| formula | symmetry | method | electron effective mass [mₑ] |
|---|---|---|---|
| Mo₃V₅O₂₀ | P1, no. 1 | ML-r2SCAN+U | 5.2 |
| GdGa₃B₄O₁₂ | C2/m, no. 12 | ML-r2SCAN | 8.5 |
| Cs2Ti(IO3)6 | R-3 | ML-r2SCAN | 5.1 |
| K₂Li₃H₁₃Ir₂ | C2/m, no. 12 | ML-r2SCAN | 0.87 |
| NbInBr₆ | P312, no. 149 | ML-r2SCAN+rVV10 | 1.86 |
| ordered ZnInGa₂Te₀.₅Se₀.₅As₃ | P2₁, no. 4 | ML-r2SCAN+rVV10 | 0.067 |
| Cs₂SbMoO₈P | Ibca, no. 73 | ML-r2SCAN | 7.2 |
| RhBa₈As₃Br₄ | R3̄m, no. 166 | ML-r2SCAN+rVV10 | 1.10 |
| Ga₄Ba₃O₉ | Cmm2, no. 35 | ML-r2SCAN | 0.39 |
| Ag₂Ge₂O₅ | Fdd2, no. 43 | ML-r2SCAN | 0.37 |
| Al₂La₂SrO₇ | C2/m, no. 12 | ML-r2SCAN | 0.76 |
| Ra₂SrTeO₆ | P2₁/c, no. 14 | ML-r2SCAN | 0.42 |
| Cs20Ag5I9Br6 | P21/c | ML-r2SCAN+rVV10 | 0.84 |
| Sr₃Ca₇Ge₉Bi₂O₃₁ | P1̄, no. 2 | ML-r2SCAN | 1.02 |
| ordered Cs₀.₅Li₀.₅PO₃ | Fdd2, no. 43 | ML-r2SCAN | 0.52 |
| AgSO4 | Pnma | ML-r2SCAN | 2.8 |
| SnMgYLuO₆ | P2₁, no. 4 | ML-r2SCAN | 0.46 |
| La₅Si₂O₁₇S₃F | P1̄, no. 2 | ML-r2SCAN | 20.0 |
| C₁₀H₈N₂S | P1̄, no. 2 | ML-r2SCAN+rVV10 | 4.8 |
| Tl2GeFBrCl2 | I4mm | ML-r2SCAN+rVV10 | 0.36 |
| LaRhS3 | Fmmm | ML-r2SCAN | 0.72 |
| Sc6Cr2FeBi3O18 | Fdd2 | ML-r2SCAN+U | 13.5 |
| RhAgO₂ | P2₁/m, no. 11 | ML-r2SCAN | 0.55 |
| PtBa₂O₂F₂ | C2/c, no. 15 | ML-HSE06 | 0.88 |
| Cu₂SiO₃ | P2₁, no. 4 | ML-r2SCAN | 0.85 |
| Cu5Sc3In2O10 | C2221 | ML-r2SCAN | 0.68 |
| C₁₈H₂₂CuN₄O₆ | P1̄, no. 2 | ML-r2SCAN+rVV10 | 23.6 |
| C₂H₆N₈O₅ | P1̄, no. 2 | ML-r2SCAN+rVV10 | 12.2 |
| C15H19NbSe2 | P-1 | ML-r2SCAN+rVV10 | 8.5 |
| Be10Al3In2P5N20 | P-1 | ML-r2SCAN+rVV10 | 0.64 |
| Sr₆N₃IBr₂ | P3̄m1, no. 164 | ML-r2SCAN+rVV10 | 0.54 |
| TiRb₂Se₃ | C2/m, no. 12 | ML-r2SCAN | 3.3 |